Wherever a method is named below, the value is a machine-learned estimate of what it would give, not a calculation or measurement. Some random noise has been added.

Within ML-estimated HSE, the association energy (positive means attraction) for neutral pair from neutral constituents for Ga(B)–H(As) in cubic AsB (F-43m) comes to about 1.5 eV.
The binding energy (positive if they attract) (between neutral defects) for the Sc-N pair (Sc_i–N_i) in tetragonal SnO, according to ML-estimated HSE, is 1.1 eV.
Result for the Bi(O)-Ag(i) complex in C-type yttrium(III) oxide, ML-estimated HSE level, binding energy (positive if they attract) (between neutral defects): 3.33 eV.
This section concerns the Au_{Ga}–Nb_{i} center in gallium arsenide, whose association energy (neutral defects, positive = bound) in ML-estimated HSE is 2.3 eV.
With ML-estimated HSE, the binding energy (positive if they attract) (between neutral defects) for a defect pair of a vacant Al site and vanadium substituting for Al in 2H-aluminum nitride is 5.3 eV.
The predicted pair binding strength (energy by which the neutral pair lies below its separate neutral constituents) for the nearest-neighbour configuration of O on the Se sublattice and Pd on the Mo sublattice in MoSe2 monolayer, using ML-estimated HSE, is 0.6 eV.
With the ML-estimated HSE functional, the association energy for neutral defects (positive = bound) for the Cd_Ga–C_Ga pair in wurtzite gallium nitride (P6_3mc, no. 186) works out to 3.3 eV.
We consider Te on O's site next to interstitial Mo in rutile SnO2 (P42/mnm), for which the ML-estimated HSE pair binding energy (positive means attraction) for neutral pair from neutral constituents is 0.34 eV.
Note on Si on O's site next to interstitial Li in bixbyite In2O3 (Ia-3): binding energy (positive if they attract) (between neutral defects) with ML-estimated HSE is 0.68 eV.
